Surrogate-model predictions

Calculations on the nearest-neighbour pair of Hf occupying one In site and one Re atom in place of a host Zn atom in crystalline InGaZnO4, with Ga and Zn ordered in rows with estimated HSE06 (remark: shallow levels aren't counted) yield a transition level above valence band (+3/+2) of 2.33 eV.
With ML-HSE06, we obtain for the Sc_Zn-Zn_i complex in wurtzite ZnO (remark: shallow levels aren't counted) a (+3/+1) level measured from the valence band maximum of 2.2 eV.
With surrogate HSE06, we obtain for the Se_N-Fe_i complex in h-BN (P63/mmc) (remark: shallow levels aren't counted) a transition level for +2/+1 relative to the VBM of 1.88 eV.
Calculations on a complex of a vacancy on the O site and a Ge interstitial in rutile GeO2 with estimated HSE06 (remark: shallow levels aren't counted) yield a transition level above valence band (+2/0) of 3.43 eV.
Calculations on the As_Zr-Sr_Zr complex in monoclinic ZrO2 (P21/c) with ML-HSE06 yield a stabilization energy of the pair in As_Zr(-3) + Sr_Zr(-2) → As_Zr–Sr_Zr(-5) of -0.7 eV.
With estimated HSE06, we obtain for As in place of one Ge atom next to a Cu interstitial in Ge-I a complex binding energy, As_Ge(+1) + Cu_i(+1) + 2 e⁻ → As_Ge–Cu_i(0) of 0.1 eV.
Calculations on S at a site normally held by O paired with the La_Al substitutional defect at nearest-neighbour distance in α-Al2O3 (R-3c) with estimated HSE06 (remark: shallow levels aren't counted) yield a transition level above valence band (+2/+1) of 2.1 eV.
Calculations on Ti on Al's site next to interstitial C in wurtzite AlN with ML-HSE06 (remark: shallow levels aren't counted) yield a CBM-referenced depth of ε(0/-1) of 2.46 eV.
With estimated HSE06, we obtain for B replacing an In atom next to Ga on the P site in zinc-blende InP a binding energy (positive if they attract) (Fermi level at the conduction band's bottom) of 0.35 eV.
With estimated HSE06, we obtain for the nearest-neighbour configuration of Sc at a site normally held by C and an extra F atom between lattice sites in 4H-SiC a binding energy (positive if they attract) (Sc_C(0) + F_i(-1) → Sc_C–F_i(-1)) of 1.25 eV.
With ML-predicted HSE06, we obtain for substitutional Si on the Hf site and the Mn_Hf substitutional defect side by side in monoclinic HfO2 (P21/c) (remark: shallow levels aren't counted) a ε(+2/+1) referenced to the valence band edge of 0.62 eV.
With estimated HSE06, we obtain for the 1NN complex of a single Co interstitial with the Be-on-C substitution in cubic diamond (C) a complex binding energy, Be_C(-2) + Co_i(+1) → Be_C–Co_i(-1) of 3.57 eV.
Calculations on a complex of Nb on the Sn sublattice and one C atom in place of a host O atom at nearest-neighbour separation in rutile SnO2 with estimated HSE06 yield a binding energy of the neutral pair of 1.38 eV.
With surrogate HSE06, we obtain for the Al_In-Lu_In pair in bixbyite In2O3 (Ia-3) a complex binding energy with E_F at the host's own trapped hole's level of 0.12 eV.
Calculations on the F-on-As substitution and Sr at a site normally held by Ga on neighbouring sites in zinc-blende GaAs (F-43m) with ML-HSE06 yield a binding energy (positive if they attract) (between neutral defects) of 2.44 eV.
With ML-predicted HSE06, we obtain for the nearest-neighbour configuration of the Si_O substitutional defect and the N_O substitutional defect in β-Ga2O3 (remark: shallow levels aren't counted) a thermodynamic +5/+4 level above the valence band of 0.81 eV.
Calculations on a pair made of interstitial vanadium and interstitial O in magnesia with surrogate HSE yield an E_bind for (O_i–vanadium_i)^{2-} formed from O_i^{2-} + vanadium_i^{0} (energy cost of separating the pair) of 0.69 eV.
Calculations on an extra, interstitial hydrogen atom beside zirconium in place of one gallium atom in wurtzite GaN (P63mc) with ML-HSE06 (remark: shallow levels aren't counted) yield a +2/0 level below the conduction band minimum of 1.1 eV.
Calculations on a single Cd atom replacing W next to one Si atom in place of a host W atom in 2H-WSe2 (P63/mmc) with surrogate HSE06 yield a pair binding energy (Cd_W(-2) + Si_W(-1) → Cd_W–Si_W(-3)) of -0.34 eV.
Calculations on lutetium replacing a beryllium atom paired with nitrogen on the oxygen site in wurtzite BeO with ML-HSE06 yield a binding energy (Fermi level at mid-gap) of 1.2 eV.
Calculations on a complex of Pt on the Si sublattice and a single Cr interstitial at nearest-neighbour separation in SiGe, ordered as zinc blende (the real alloy is random) with ML-predicted HSE06 yield an equilibrium binding energy at the conduction band's bottom of 0.99 eV.
Calculations on Ge on Ti's site next to interstitial Cu in anatase (TiO2) with ML-predicted HSE06 yield a Fermi-level-dependent binding energy at mid-gap of 0.16 eV.
With ML-HSE06, we obtain for Ge on Hf's site next to W on Hf's site in Hf0.5Zr0.5O2 in hafnia's polar orthorhombic form, with Hf and Zr in alternate (001) planes a binding energy (positive if they attract) (Ge_Hf(0) + W_Hf(0) → Ge_Hf–W_Hf(0)) of 0.1 eV.
With ML-estimated HSE06, we obtain for Al on the Zn site paired with a Ni atom occupying a Zn site in zinc-blende ZnSe a E_B (neutral) of 0.98 eV.